Estimates, from a fitted model

# ML-estimated minimum direct gap [eV]; ML-estimated ion-clamped dielectric constant; ML-estimated melting point [K]
Fe₁.₃₈Ga₀.₆₂O₃ = 2.65 5.1 1700
Yb₄Zr₃O₁₂ = 3.16 4.09 2600
Cu₀.₀₆Li₁.₉₄S = 3.74 3.75 1400
Cs₂AgBiBr₃.₇₄I₂.₂₆ = 2.37 5.0 810
Cs₀.₀₃Tl₀.₉₇CdCl₃ = 4.77 3.71 660
CrAgSe₁.₈₅S₀.₁₅ = 0.84 11.1 1200
Hf0.15Ti0.85N1.33 = 1.06 13.4 2200
BaTiN₂ = 1.85 7.0 2000
PbSe₀.₆S₀.₄ = 0.63 19.6 1300
Na₆Eu₉Zr₇Se₂₆ = 1.17 7.3 1400
Ga₃IrP₃ = 1.66 12.9 1400
Ca₀.₃₅Sr₀.₆₅ZrO₃ = 5.68 4.12 2600
As₆GeTe₁₀ = 0.41 52 690
FeSn₂Se₄ = 0.75 12.9 940
SrAg2GeSe4 = 1.32 7.3 1100
Ga0.46Al0.54P (F-43m) = 2.53 8.1 1900